(100)-oriented strontium oxide surface (P4$_{2}$/mnm) by ML-DFT (r2SCAN) => ionisation energy 3.54 eV
(010)-oriented IrBeSbTe$_{2}$ surface (Pca2$_{1}$) by ML-r²SCAN+rVV10 => ionisation energy 4.99 eV